Machine-learning estimates, not calculations

{"compound": "GdGaO3(001) [Pnma] deposited on Cu3TaSe4(110) [P-43m]", "method": "ML-r²SCAN+rVV10", "work of separation [J/m²]": 0.99}
{"compound": "CoSn(10-10) [P6/mmm] deposited on ThRh3(100) [Pm-3m]", "method": "ML-r²SCAN+rVV10", "work of separation [J/m²]": 3.94}
{"compound": "Pnma YCuS2(100) on P4/nmm BiOI(001)", "method": "ML-r²SCAN+rVV10", "work of separation [J/m²]": 0.28}
{"compound": "Gd2BiO2(001) [I4/mmm] deposited on Ti5Al2C3(0001) [R-3m]", "method": "ML-r²SCAN+rVV10", "work of separation [J/m²]": 3.42}
{"compound": "Fdd2 Y3Ge5(011) on P4/nmm SrTiN2(001)", "method": "ML-r²SCAN+rVV10", "remark": "this method failed a lab check: work of separation", "work of separation [J/m²]": 1.15}
{"compound": "Sb2S3(101) [Pnma] deposited on SiGe(110) [F-43m]", "method": "ML-r²SCAN+rVV10", "work of separation [J/m²]": 1.08}
{"compound": "ZrSi2(010) [Cmcm] deposited on SrZnF4(001) [I41/a]", "method": "ML-r²SCAN+rVV10", "remark": "this method failed a lab check: work of separation", "work of separation [J/m²]": 1.39}
{"compound": "ZrNi3(10-10) [P63/mmc] deposited on BaI2(100) [Pnma]", "method": "ML-r²SCAN+rVV10", "remark": "this method failed a lab check: work of separation", "work of separation [J/m²]": 0.88}
{"compound": "Fm-3m SrO(100) on P21 HfZrO4(001) [ferroelectric hafnia (100)]", "method": "ML-r²SCAN+rVV10", "work of separation [J/m²]": 1.41}
{"compound": "Ir4Si5(001) [P21/m] deposited on Mg(10-10) [P63/mmc]", "method": "ML-r²SCAN+rVV10", "work of separation [J/m²]": 2.33}
{"compound": "Ni(111) [Fm-3m] deposited on MoB(001) [I41/amd]", "method": "ML-r²SCAN+rVV10", "work of separation [J/m²]": 5.57}
{"compound": "TaB(010) [Cmcm] deposited on CuAlSe2(101) [I-42d]", "method": "ML-r²SCAN+rVV10", "remark": "this method failed a lab check: work of separation", "work of separation [J/m²]": 2.62}
{"compound": "LiI(100) [Fm-3m] deposited on Sc2O2S(0001) [P63/mmc]", "method": "ML-r²SCAN+rVV10", "work of separation [J/m²]": 0.33}
{"compound": "Ho(10-10) [P63/mmc] deposited on Nb3Au(100) [Pm-3n]", "method": "ML-r²SCAN+rVV10", "work of separation [J/m²]": 3.48}
{"compound": "Ga(010) deposited on fluorite-type CeO2(110)", "method": "ML-r²SCAN+rVV10", "remark": "this method failed a lab check: a work of adhesion's change between two substrates", "work of separation [J/m²]": 1.5}
{"compound": "Mo5Ge3(110) [I4/mcm] deposited on Si2CN4(100) [Aea2]", "method": "ML-r²SCAN+rVV10", "remark": "this method failed a lab check: work of separation", "work of separation [J/m²]": 2.26}